Approximate values from a learned model for known or invented materials (not simulated directly)

ML-r2SCAN run on Ga₃Y electrode on a-ZrO₂, with 7 O/nm² at the interface (remark: a learned potential made the glass) finished: unrelaxed W_sep = 3.34 J/m^2
ML-r2SCAN run on TaWC2 in P63/mmc, (0001) surface finished: r2SCAN-calculated nitrogen adsorption energy ΔE_N = -1.81 eV
ML-r2SCAN+rVV10 with HSE06 band edges run on Ta₂Se–monolayer h-BN interface (remark: this method failed a lab check) finished: Schottky barrier Φn = 2.65 eV
ML-r2SCAN+U run on Er₂In₂S₃O₃ in Fddd (remark: without LO-TO splitting) finished: highest Γ-point phonon frequency = 601 cm^-1
ML-r2SCAN run on ScPt₃ intermetallic in Cmcm, (151)-oriented surface finished: surface energy γ = 1.95 J/m^2
ML-r2SCAN run on ScZn₈Co₃₅Pt₂₁ intermetallic in P3̄m1, cobalt–platinum anti-site defect pair, charge: 0 finished: site-exchange energy for two neighboring atoms = -0.15 eV
ML-r2SCAN run on YNiPt₂ intermetallic in P6₃/mmc finished: ΔHf = -0.86 eV/atom
ML-r2SCAN run on Ba5Al9As4Ir2Pt3 in Pnma finished: room-temperature resistivity = 68 uOhm cm